Rough figures, taken from calculations and perturbed at random

Crystal; Space group; Case; Functional; Remark; Result
4H-SiC; P63mc; gallium on the silicon site beside arsenic at a silicon site; approximate HSE06; -; binding energy for all-neutral constituents 3.97 eV
SiO2; -; +1 state of interstitial Fe, α-quartz, unpaired electrons: 3; approximate HSE06; -; migration enthalpy (along [0 0 1]) 0.17 eV
β-Ga2O3; -; Be on Ga's site next to In on Ga's site; approximate HSE06; -; (0/-1) level measured from the valence band maximum 1.03 eV
Hf0.5Zr0.5O2 in hafnia's polar orthorhombic form, with Hf and Zr in alternate (001) planes; -; La on Zr's site next to Y on Hf's site; approximate HSE06; the host may rearrange around La_Zr–Y_Hf(+1); transition level above valence band (+1/0) 0.71 eV
bulk hexagonal BN; -; Mg occupying one B site next to the N_B substitutional defect; approximate HSE06; -; fixed-charge binding energy for Mg_B(0) + N_B(+1) → Mg_B–N_B(+1) 2.2 eV
GaSb; F-43m; interstitial Au diffusion, zinc-blende, charge +1; approximate HSE06; -; activation energy for migration (in all three dimensions) 0.61 eV
wurtzite GaN; -; Ge-on-Ga substitution and S occupying one N site side by side; approximate HSE06; -; pair binding energy for a Fermi level at the conduction band's bottom -0.48 eV
Cu2O; Pn-3m; vacant copper site paired with a missing copper atom; approximate HSE06; the host may rearrange around v_Cu(0); E_B (neutral) 0.36 eV
rock-salt MgO; -; Ni_Mg + V_Mg complex with charge -2, unpaired electrons: 2; approximate r2SCAN; -; diffusion barrier (in all three dimensions) 2.09 eV
Al2O3; C2/m; Zn on Al moving with a neighbouring V_Al, q = -4, θ-phase; approximate HSE06; The guest and the vacancy have formal charges of one sign, so they may repel, and be kept together only by the definition; activation energy for migration (along [0 1 0]) 1.96 eV
bixbyite Y2O3; -; complex of a Zr atom occupying an Y site and the O vacancy; approximate HSE06; -; binding energy (positive if they attract) (Zr_Y(0) + v_O(0) → Zr_Y–v_O(0)) 0.72 eV
diamond cubic Si; Fd-3m; Te at a site normally held by Si next to Ge on the Si sublattice; approximate HSE06; -; energy released by the reaction Ge_Si(0) + Te_Si(0) → Ge_Si–Te_Si(0) -0.47 eV
monoclinic ZrO2; -; oxygen vacancy; approximate HSE06; -; position of the +1/0 level above the VBM 3.94 eV
wurtzite AlN; -; Hf_Al-O_N complex; approximate HSE06; -; complex binding energy for total charge 0 1.2 eV
HfSiO4; I41/amd; one B atom in place of a host Si atom paired with substitutional P on the Si site at nearest-neighbour distance; approximate HSE06; -; ε(0/-2) referenced to the valence band edge 5.35 eV
monoclinic HfO2; P21/c; S at an O site paired with Ta on the Hf site; approximate HSE06; "the host may rearrange around S_O–Ta_Hf(+7); S_O–Ta_Hf(+7) may not be converged; S_O–Ta_Hf(+5) may not be converged; the host may rearrange around S_O–Ta_Hf(+5); a level of S_O–Ta_Hf may be missing"; thermodynamic +7/+5 level above the valence band 0.72 eV